Surrogate-model predictions

{"compound": "P-6m2 MoP(0001) on P63/mmc SrAgP(0001)", "method": "ML-estimated r2SCAN+rVV10", "remark": "this method failed a lab check: work of separation", "work of separation [J/m2]": 3.1}
{"compound": "hexagonal Hf5Ge3(10-10) covered by hexagonal Ta4AlC3(0001)", "method": "ML-estimated r2SCAN+rVV10", "work of separation [J/m2]": 4.3}
{"compound": "cubic TiW(110) [bcc (110)] covered by L12 VIr3(110)", "method": "ML-estimated r2SCAN+rVV10", "work of separation [J/m2]": 5.8}
{"compound": "Mg-terminated KMgF3(001)/CuAu(101) interface", "method": "ML-estimated r2SCAN+rVV10", "remark": "this method failed a lab check: a work of adhesion's change between two substrates", "work of separation [J/m2]": 0.5}
{"compound": "TiO2-terminated BaTiO3(001)/Ru(0001) interface", "method": "ML-estimated r2SCAN+rVV10", "remark": "this method failed a lab check: a work of adhesion's change between two substrates", "work of separation [J/m2]": 2.2}
{"compound": "ZrSi(111)/Os(0001) interface", "method": "ML-estimated r2SCAN+rVV10", "remark": "this method has passed no lab check, and failed one on pairs that react", "work of separation [J/m2]": 4.2}
{"compound": "hexagonal CrSb(0001) covered by orthorhombic V6Si5(011)", "method": "ML-estimated r2SCAN+rVV10", "work of separation [J/m2]": 2.7}
{"compound": "B2 TiTc(100) covered by hexagonal Sm(0001)", "method": "ML-estimated r2SCAN+rVV10", "work of separation [J/m2]": 3.9}
{"compound": "orthorhombic Cd2GeAs4(100) covered by rhombohedral Sb2Te3(0001)", "method": "ML-estimated r2SCAN+rVV10", "work of separation [J/m2]": 0.4}
{"compound": "CaCO3(10−14)/In(101) interface", "method": "ML-estimated r2SCAN+rVV10", "remark": "this method failed a lab check: a work of adhesion's change between two substrates", "work of separation [J/m2]": 0.4}
{"compound": "Fm-3m AcH2(110) on R-3m KNdS2(10-14)", "method": "ML-estimated r2SCAN+rVV10", "remark": "this method failed a lab check: work of separation", "work of separation [J/m2]": 0.9}
{"compound": "monoclinic Hf2Te(100) covered by δ-Ni2Si(100)", "method": "ML-estimated r2SCAN+rVV10", "work of separation [J/m2]": 2.9}
{"compound": "YAlO3(100)/Ir(001) interface", "method": "ML-estimated r2SCAN+rVV10", "remark": "this method failed a lab check: a work of adhesion's change between two substrates", "work of separation [J/m2]": 1.6}
{"compound": "trigonal SrGeTeO6(11-20) covered by CaCu5-type ThIr5(0001)", "method": "ML-estimated r2SCAN+rVV10", "remark": "this method failed a lab check: work of separation", "work of separation [J/m2]": 2.9}
{"compound": "fcc Al(111) covered by Heusler Co2MnSn(111)", "method": "ML-estimated r2SCAN+rVV10", "work of separation [J/m2]": 4}
{"compound": "cubic YH2(110) covered by cubic Nb3Al2C(110)", "method": "ML-estimated r2SCAN+rVV10", "work of separation [J/m2]": 2.4}
{"compound": "tetragonal ZrAl3(001) covered by monoclinic Sr2Ru3O10(10-1)", "method": "ML-estimated r2SCAN+rVV10", "work of separation [J/m2]": 4.7}
{"compound": "P63/mmc Tc(10-11) on P63/mmc BN(0001)", "method": "ML-estimated r2SCAN+rVV10", "remark": "this method failed a lab check: work of separation", "work of separation [J/m2]": 1.1}
{"compound": "C2/m Nb2Se(001) on I4/mcm Nb5Si3(110)", "method": "ML-estimated r2SCAN+rVV10", "work of separation [J/m2]": 2.7}
{"compound": "orthorhombic W2C(010) covered by hexagonal Re(10-10)", "method": "ML-estimated r2SCAN+rVV10", "work of separation [J/m2]": 5.4}
{"compound": "Y(0001) on Ti2N(111) (anti-rutile structure)", "method": "ML-estimated r2SCAN+rVV10", "remark": "this method has passed no lab check, and failed one on pairs that react", "work of separation [J/m2]": 2.5}
{"compound": "cubic ScPt3(110) covered by rock-salt InTe(110)", "method": "ML-estimated r2SCAN+rVV10", "work of separation [J/m2]": 2.5}
{"compound": "bcc W(110) covered by C15 YNi2(100)", "method": "ML-estimated r2SCAN+rVV10", "work of separation [J/m2]": 4.2}
{"compound": "P-3m1 CaI2(0001) on Pnna BiNbO4(010)", "method": "ML-estimated r2SCAN+rVV10", "work of separation [J/m2]": 0.2}